Estimates, from a fitted model

Columns: ML-estimated elastic stiffness constant C44 [gigapascals]; ML-estimated thermal expansion coefficient α [10⁻⁶ K⁻¹]; ML-estimated bulk modulus [GPa]; ML-estimated characteristic Debye temperature [kelvins]; ML-estimated hardness H [gigapascals]
YMoO3: 67 8.7 172 497 9.2
Li0.95Na0.05F: 53 34.5 65 674 1.05
W2Cl: 35.8 12.0 106 237 4.86
HoFe2O2C: 48.5 9.5 144 384 9.0
Li3S (space group #225): 33.8 30.1 36.1 551 1.26
SiTi3: 67 9.7 127 436 11.5
Ta2CdPb3O9: 56 7.8 100 286 4.92
Sr0.44Fe0.56O: 50.0 13.3 100 389 5.6
Ba5Sb4O15: 48.7 11.8 107 376 5.9
Ta2Si: 145 7.3 221 388 15.8
LiCBrO5: 13.4 36.8 23.4 309 2.12
Mn3Ga2(SiO4)3: 83 6.5 172 633 12.5
Ca0.2Na0.8NiO2: 56 13.4 118 486 7.7
Nb0.856Mo0.214S2: 22.6 10.3 68 339 5.3
FeAl2S4: 26.7 10.1 59 366 3.76
La1.97Ca0.03GaO4: 49.3 9.9 118 372 6.7